1. melt-quenched amorphous Zr21.7Lu11.4Al2.5O64.3: ML-r2SCAN+rVV10 (remark: a learned potential made the glass) density 6.56 g/cm³
2. Ba2Ga4SiAu (space group R-3m): ML-r²SCAN formation energy -0.47 eV/atom